{"compound": "amorphous Al56Y23Ta12Si9 oxide", "method": "ML-HSE06", "remark": "a learned potential made the glass", "estimated band gap E_g including band-tail states [eV]": 5.28}
{"compound": "non-crystalline silicon-arsenic-selenium-sulfur (13 at.% Si, 7 at.% As, 43 at.% Se and 37 at.% S)", "method": "ML-r2SCAN+D3", "remark": "a learned potential made the glass", "estimated E_g excluding tail states [eV]": 2.06}
{"compound": "non-crystalline Sc25.3Si14.2O48.3N12.1", "method": "ML-r²SCAN", "remark": "a learned potential made the glass", "estimated band gap E_g including band-tail states [eV]": 3.31}
{"compound": "amorphous Se95Y5 oxide", "method": "ML-r²SCAN", "remark": "a learned potential made the glass", "estimated band gap E_g including band-tail states [eV]": 3.04}